Calculated results with some random noise added

compound & space group & system & theory & remark & result \\
\hline
monoclinic zirconium(IV) oxide & - & interstitial H atom neighboring Cl substituting for O & approximate HSE06 & - & binding energy (positive = bound) for Cl_O (q = +1) + H_i (q = +1) → (Cl_O-H_i) (q = +2) -0.22 eV \\
diamond cubic elemental silicon & - & interstitial F atom neighboring Te on a lattice site & approximate HSE06 & - & binding energy (positive = bound) for p-type limit, EF = Ev 0.01 eV \\
hafnon (hafnium(IV) silicate) & - & P substituting for Si & approximate HSE06 & some electrons of P_Si(-3) may be the host's own; some electrons of P_Si(-5) may be the host's own; P_Si(-5) may not be converged & charge-state transition level (5-/3-) referenced to the VBM 6.82 eV \\
carbon (C) & Fd-3m & Ag_i diffusion, diamond-cubic, charge state +1 & approximate r²SCAN & - & migration barrier in all three dimensions 4.2 eV \\